Machine-learning estimates for possibly hypothetical materials (not first-principles results).

When a neutral O vacancy defect in BaCd2(AsO4)2 in No. 148 (oxygen-rich environment) is calculated with ML-HSE, the formation enthalpy is 2.27 eV.

We ran ML-r²SCAN on a neutral Ru vacancy defect in TaRu7 in No. 187 (ruthenium-rich environment) and found that its formation enthalpy is 2.51 eV.

We ran ML-GGA-PBEsol on a neutral B vacancy in Ti6BPd in Pm-3 (B-rich) and found that its formation enthalpy is 2.78 eV.

We ran ML-r²SCAN on a neutral O vacancy defect in NaCuCoO4 in No. 10 (oxygen-rich environment) and found that its formation enthalpy is 0.96 eV.